# ML estimates for possibly hypothetical materials (not first-principles results)

Task: estimate the ML-r²SCAN result for FeNi₄Zn₃ [Aea2, no. 41].
Answer: plasma frequency 5.01 eV

Q: What does ML-r²SCAN give for Ho3Rh2Cu4 [C2/m]?
A: The shear modulus is 29.7 GPa.

Task: estimate the ML-r²SCAN result for LaPd3 on GaN(10-10).
Answer: interface energy 0.86 J/m²

Task: estimate the ML-r2SCAN and r2SCAN+rVV10 result for BaMg2Bi6Te12 [P-1].
Answer: static permittivity 59.7

Q: What does ML-r²SCAN give for crystalline WIr on amorphous Al2O3 (remark: a learned potential made the glass)?
A: The unrelaxed work of separation is 2.42 J/m².

Task: estimate the ML-r²SCAN result for an ErNbO₃(111) slab [Cm, no. 8] (from the bulk band edges) (remark: 4f levels left out).
Answer: ionization potential 3.79 eV

Q: What does ML-r²SCAN give for CuAu₂F₁₂ [P-43m, no. 215]?
A: The mean electron mass is 3.2 electron masses.

Q: What does ML-r²SCAN give for ScZrAu₂ [P4/mmm, no. 123]?
A: The estimated band gap is 0.00 eV.